Values estimated by a neural network (not calculations).

1. ScIrZn2 (space group R3m): ML-r2SCAN meta-GGA interband ε2 (1 eV) 22.5
2. NiZnIn4 (space group P4/mmm): ML-r2SCAN meta-GGA interband ε2 (1 eV) 27.6
3. Ca1 Co2 La12 Ni4 (space group Cmcm): ML-r2SCAN meta-GGA interband ε2 (1 eV) 41.2
4. La2 P4 Pd3 Sr1 (space group P-4m2): ML-r2SCAN meta-GGA interband ε2 (1 eV) 15.6